| Formula | Symmetry | System | Functional | Remark | Result |
|---|---|---|---|---|---|
| W(110) deposited on LaInO₃(010) | - | - | ML-r2SCAN+rVV10 with HSE06 band edges | - | electron barrier 1.08 eV |
| Zn₈Se₇S | F4̄3m | substitutional iron impurity at the zinc site | ML-HSE06 hybrid DFT | further charges may be stable | transition level above valence band (+1/0) 0.37 eV |
| Ra₄Co₃O₁₀ | P4₃2₁2 | - | ML-r2SCAN meta-GGA | - | electronic permittivity by r2SCAN 6.21 |
| TiAlSi | Cmcm | - | ML-GGA-PBEsol | - | shear modulus 93 GPa |
| amorphous Si-B-Zr-Al-O-N (cation ratio Si:B:Zr:Al = 60:22:10:8, N/(N+O) = 0.16) | - | - | ML-r2SCAN meta-GGA | a learned potential made the glass | static dielectric constant 5.50 |
| Cr₃S | I4̄2m | (110) surface plane | ML-r2SCAN meta-GGA | - | work function 3.86 eV |
| amorphous Ge–Si–Te–Se (28 at.% Ge, 6 at.% Si, 16 at.% Te and 50 at.% Se) | - | - | ML-r2SCAN+D3 | a learned potential made the glass | formation energy -0.15 eV/atom |
| Mg₅S₂I₆ | C2/m | - | ML-r2SCAN+rVV10 | - | predicted band gap 3.28 eV |
| TaFe₂Be₃ | P6/mmm | - | ML-r2SCAN meta-GGA | - | plasma frequency 3.13 eV |
| NaK₅O₃ | P2₁/m | - | ML-evGW0 | - | predicted band gap 4.20 eV |
| Sr₁₅TiPt₆WAu₃ | P3̄m1 | - | ML-r2SCAN, quasi-harmonic to first order | - | mean linear thermal expansion at 300 K by r2SCAN 14.4 10⁻⁶/K |
| FePd₂Zn | Pmmm | - | ML-r2SCAN meta-GGA | - | plasma frequency 5.78 eV |
| Ca₃SeS₂ | Immm | - | ML-r2SCAN meta-GGA | - | bulk modulus 58 GPa |
| Ca₃AuAl₄ | Pmmn | - | ML-r2SCAN meta-GGA | - | shear modulus 28.7 GPa |
| C₁₆H₁₅FO₄ | P1̄ | - | ML-HSE06+D3 | - | predicted band gap 3.92 eV |
| Al₀.₈₁₂₅In₀.₁₈₇₅N/AlN, strained to GaCl (0001) | - | - | ML-HSE06 + SOC | this method failed a lab check | hole barrier from the first layer into the second 0.24 eV |
| La₂ONCl | C2/m | calculated at 300 K | ML-r2SCAN meta-GGA | - | isotopically pure lattice thermal conductivity 3.9 W/(m K) |
| InP/Al₀.₅Ga₀.₅As₀.₁₂₅Sb₀.₈₇₅, strained to In₀.₃₇₅Al₀.₆₂₅As (001) | - | - | ML-HSE06 + SOC | this method failed a lab check | electron barrier from the first layer into the second 0.57 eV |
| Sc₅Bi₃SbTe₃ | P1 | (100) surface plane | ML-r2SCAN+rVV10 | - | work function 4.01 eV |
| Bi₂SF₄ | R3̄m | - | ML-r2SCAN meta-GGA | - | electron effective mass 0.52 m_e |
| MgIr₆Sb | P4/mmm | - | ML-r2SCAN meta-GGA | - | shear modulus 119 GPa |
| Y₃Nb₆N₁₃ | P2₁2₁2 | (100) surface plane | ML-r2SCAN meta-GGA | - | surface energy 1.46 J/m2 |
| Na₃BiO₄ | P2/c | - | ML-r2SCAN meta-GGA | - | static dielectric constant 10.7 |
| orthorhombic LaAsTe(101)/rhombohedral MoS₂(0001) stack | - | - | ML-r2SCAN+rVV10 | this method failed a lab check | work of separation 0.40 J/m² |